Machine-learning estimates for materials that may not exist (not first-principles results):

(112̄3) intermetallic La₅IrSn₂ surface in R3m by ML-r²SCAN -> OH adsorption energy (r2SCAN) -2.58 eV
intermetallic YZr₅ in P6̄2m by ML-r²SCAN -> predicted energy gap 0.00 eV
KNb₀.₇₅Ta₀.₂₅O₃–NaSbO₃ heterointerface, coherently strained to (001)-oriented Ba₀.₅Ca₀.₅TiO₃ by an ML model of a dielectric-dependent hybrid + SOC (remark: this method failed a lab check) -> conduction band offset (NaSbO₃ relative to KTa₀.₂₅Nb₀.₇₅O₃) -0.51 eV
Ra₃Al₂SnP₂S₁₂ in P3̄m1, Sm atom occupying a Ra lattice site (SmRa) by ML-HSE (remark: further charges may be stable; 4f levels left out) -> trap level Et − Ev (0/1+) 2.08 eV
Rh impurity in Cu at T = 500 K by ML-r²SCAN -> Gibbs free energy of grain boundary segregation -0.13 eV
Bi₄O₇ (010) (P1̄) deposited on Ba₂PCl (0001) (R3̄m) by ML-r²SCAN+rVV10 (remark: this method failed a lab check) -> work of separation (WoS) 0.62 J/m2
Si (001) contacted by Ni₃B by ML-r²SCAN with HSE06 band edges (remark: this method failed a lab check) -> n-SBH 0.55 eV
crystalline TaLuC₂ on top of a-Al₂O₃ by ML-r²SCAN (remark: a learned potential made the glass; this method failed a lab check) -> metal gate effective work function 4.22 eV